Machine-learning estimates, not calculations

At the estimated r²SCAN+rVV10 level, Ta(110)/SmSI(0001) (remark: this method failed a lab check: work of separation) shows a work of separation W_sep of 0.8 J/m2. According to estimated r²SCAN+rVV10, ferroelectric orthorhombic HfO2(210)/ZnO(11-20) has a work of separation W_sep of 1.6 J/m2.